Estimated by a model fitted to DFT

Task: estimate the ML-r2SCAN+rVV10 result for R-3m RbHoSe2(10-14) on P63/mmc Na3Sb(0001).
Answer: work of separation 0.5 J/m²

Task: estimate the ML-r2SCAN+rVV10 result for a Li(110)/Fe₃C(110) junction.
Answer: work of separation 2 J/m²

Q: What does ML-r2SCAN+rVV10 give for a Ca₃Ti₂O₇(100)/BaZnOS(010) junction?
A: The work of separation is 0.4 J/m².

Q: What does ML-r2SCAN+rVV10 give for a Pt(111)/Y₂BiO₂(101) junction?
A: The work of separation is 2.2 J/m².

Task: estimate the ML-r2SCAN+rVV10 result for a Ta₂C(0001)/HfN(100) junction.
Answer: work of separation 3 J/m²

Task: estimate the ML-r2SCAN+rVV10 result for a Mo₃Al₂C(110)/SrZrN₂(10-14) junction (remark: this method failed a lab check: work of separation).
Answer: work of separation 1.9 J/m²

Task: estimate the ML-r2SCAN+rVV10 result for a Ti₃O(0001)/YAg(111) junction.
Answer: work of separation 3.1 J/m²

Q: What does ML-r2SCAN+rVV10 give for a ScVO₄(100)/SrF₂(111) junction?
A: The work of separation is 0.8 J/m².

Task: estimate the ML-r2SCAN+rVV10 result for a Ca(001)/KTaO₃(110) stack (remark: this method failed a lab check: a work of adhesion's change between two substrates).
Answer: work of separation 1.4 J/m²

Q: What does ML-r2SCAN+rVV10 give for an In₂Se₃(10-10)/CrSBr(001) junction?
A: The work of separation is 0.2 J/m².

Task: estimate the ML-r2SCAN+rVV10 result for a Pd₄Se(110)/PtSi(100) junction.
Answer: work of separation 4 J/m²

Task: estimate the ML-r2SCAN+rVV10 result for an IrO₂(110)/HoTe(100) junction.
Answer: work of separation 3 J/m²

Q: What does ML-r2SCAN+rVV10 give for a HoHg(100)/Sb(0001) junction?
A: The work of separation is 2 J/m².

Task: estimate the ML-r2SCAN+rVV10 result for a tetragonal MoO₂(100)/AgAlO₂(10-10) junction (remark: this method failed a lab check: work of separation).
Answer: work of separation 0.5 J/m²

Task: estimate the ML-r2SCAN+rVV10 result for an As(0001)/NaF(100) junction (remark: this method failed a lab check: work of separation).
Answer: work of separation 0.2 J/m²

Task: estimate the ML-r2SCAN+rVV10 result for P63/mmc WB2(10-12) on Fm-3m Au(100).
Answer: work of separation 3.1 J/m²

Q: What does ML-r2SCAN+rVV10 give for P6422 TaSi2(0001) on Im-3m V(110)?
A: The work of separation is 5.5 J/m².

Q: What does ML-r2SCAN+rVV10 give for a NbPd₃(112)/Sr₄As₂O(101) junction (remark: this method failed a lab check: work of separation)?
A: The work of separation is 1.7 J/m².

Task: estimate the ML-r2SCAN+rVV10 result for Fm-3m ThN(111) on Fm-3m Al(110).
Answer: work of separation 2.6 J/m²

Q: What does ML-r2SCAN+rVV10 give for a Hf(0001)/LiZn(111) junction?
A: The work of separation is 2 J/m².

Q: What does ML-r2SCAN+rVV10 give for a CuAl(001)/CaCd₂Sb₂(0001) junction (remark: this method failed a lab check: work of separation)?
A: The work of separation is 1.6 J/m².

Task: estimate the ML-r2SCAN+rVV10 result for a Ba₂TiSi₂O₈(100)/ZnO(11-20) junction.
Answer: work of separation 0.8 J/m²

Task: estimate the ML-r2SCAN+rVV10 result for a NbC(100)/Nb(110) junction.
Answer: work of separation 4 J/m²

Task: estimate the ML-r2SCAN+rVV10 result for a ZnSe₂(100)/GdNbO₄(110) junction.
Answer: work of separation 0.4 J/m²